Estimates from a network trained on simulations for real and hypothetical materials (not simulated directly).

When Zr(0001) on Sr2TiO4(001) (K2NiF4 structure) is calculated with ML-r2SCAN+rVV10 with HSE06 band edges, the Ec − EF at the interface is -0.2 eV. When In0.25Ga0.75As0.875Sb0.125/AlAs0.1875P0.8125 on Al0.5Ga0.5P(110) is calculated with ML-HSE06 with spin–orbit coupling (remark: this method failed a lab check), the valence band offset ΔEv (positive if lower in the second layer) is 1.5 eV. We ran ML-r2SCAN+rVV10 on the (11-20) surface of MgGeBi2 (R3m) and found that its surface formation energy is 0.5 J m⁻². We ran ML-r2SCAN on a neutral Cu vacancy in gadolinium copper oxide GdCu₃O₃ (P6₃/mmc, #194) (Cu-rich) and found that its E_f is 0.0 eV. When Cs2Sc3Ni3N15 (P-1) is calculated with ML-r2SCAN and HSE06, the ε(0) is 10. We ran ML-r2SCAN on amorphous Si56Al30Sc14 oxide (remark: a learned potential made the glass) and found that its formation energy per atom (ΔEf) is -3.1 eV per atom. We ran an ML model of a learned potential on SiScAlOxNy glass (Si:Sc:Al = 55:25:20, O:N = 80:20) and found that its mass per unit volume is 2.9 g cm⁻³. We ran ML-r2SCAN+rVV10 on a neutral Zn vacancy in Ba₂Zn₇Ga intermetallic (P-4m2, #115) (Zn-rich) and found that its E_f is 0.6 eV. We ran ML-r2SCAN on LaSiOxNy glass (La:Si = 59:41, O:N = 63:37) (remark: a learned potential made the glass) and found that its formation energy per atom (ΔEf) is -2.6 eV per atom. When the PbTiO₃/K₀.₅Na₀.₅Nb₀.₅Sb₀.₅O₃ interface on KTaO₃(001) is calculated with an ML model of a dielectric-dependent hybrid with spin–orbit coupling (remark: this method failed a lab check), the conduction band offset ΔEc (positive if lower in the first layer) is 0.7 eV. When an amorphous SiO₂/HfO₂ stack with an oxide layer whose cations are 75% zirconium and 25% yttrium is calculated with ML-r2SCAN (remark: a learned potential made the glass; this method failed a lab check; the HfO2 is largely crystalline), the threshold voltage shift ΔVth is -0.15 V. When amorphous La51Si25Ge17Zr7 oxide is calculated with ML-r2SCAN (remark: a learned potential made the glass), the low-frequency dielectric constant is 16. We ran ML-r2SCAN on W₃Ir/amorphous ZrO₂, with 2 interfacial O atoms per nm² (remark: a learned potential made the glass) and found that its work of separation with slabs frozen at the interface geometry is 3.4 J m⁻². When Cmcm Sr₃Sn₂O₇(100) covered by I4/mmm SnF₄(001) is calculated with ML-r2SCAN+rVV10 with HSE06 band edges, the valence band offset ΔEv (positive if lower in the substrate) is -4.6 eV. We ran ML-r2SCAN+rVV10 on Ni₀.₅As₀.₁₆Te₀.₂₆Se₀.₀₈ glass (remark: a learned potential made the glass) and found that its formation energy per atom (E_form) is -0.1 eV per atom. When BaHg₇Te₄Se₄ (P2/m, #10) is calculated with ML-HSE06, the formation energy is -0.5 eV per atom. We ran ML-HSE06 on C₁₂H₁₆F₂O₄ (P-1, #2) and found that its predicted E_gap is 5.1 eV. We ran ML-r2SCAN+rVV10 on LiPbHoSe3 (Pnma) (at 300 K) and found that its lattice thermal conductivity κ_pure of isotopically pure material is 0.9 W/m-K. We ran ML-r2SCAN+rVV10 on Tl2CdSnTe4 (I-42m) and found that its predicted E_gap is 0.6 eV. When the (110) facet of titanium silicide Ti₁₀Si (Cmc2₁, #36) is calculated with ML-r2SCAN, the electron work function is 3.7 eV. When Sr0.5Pb0.5SnO3/Sr0.5Pb0.5TiO3 on SrTiO3(001) is calculated with an ML model of a dielectric-dependent hybrid with spin–orbit coupling (remark: this method failed a lab check), the conduction band offset ΔEc (positive if lower in the first layer) is -0.4 eV. When Ba₃ScBi₃ intermetallic (C2/m, #12) is calculated with ML-r2SCAN+rVV10, the shear modulus μ is 12 GPa. We ran ML-r2SCAN+rVV10 on monolayer SnO on Zn(0001) and found that its unrelaxed interfacial cleavage energy is 0.4 J m⁻². We ran ML-r2SCAN on a dilute P solute in Rh (Fm-3m) and found that its solution energy relative to the elemental solute is -0.6 eV. When Pnnm CuSe₂(010)/F-43m CdSe(100) is calculated with ML-r2SCAN+rVV10 with HSE06 band edges (remark: this method failed a lab check), the Ec − EF at the interface is 0.7 eV. We ran ML-r2SCAN+rVV10 on Fm-3m Pt(100) on Cmcm Pd3Te2(010) (remark: this method failed a lab check) and found that its ideal work of separation (W_sep) is 2.8 J m⁻². When the (01-15) facet of bismuth sulfide Bi₁₀S₁₉ (R3c, #161) is calculated with an ML model of the study of adsorption in HSE06 (starting from r2SCAN+rVV10's structures), the sulfur adsorption energy calculated with the HSE06 hybrid functional is 0.3 eV. We ran ML-RPBE on the (116) surface of Rb6Ca2Y3Ge11 (Immm) and found that its O adsorption energy (RPBE) is -1.5 eV. When VW2ReO12 (P-1) is calculated with ML-r2SCAN, the shear modulus μ is 35 GPa. When the zinc phosphide ZnP (Pbca, #61) is calculated with ML-r2SCAN, the average electron effective mass is 0.3 mₑ. We ran ML-r2SCAN+rVV10 with HSE06 band edges on I-4 Cu₂ZnSnS₄(100) covered by P-4m2 InGaSb₂(100) [zincblende (110)] and found that its valence band offset ΔEv (positive if lower in the substrate) is 0.8 eV. When a dilute Cu impurity in Ag is calculated with ML-r2SCAN, the solution energy relative to the elemental solute is 0.4 eV.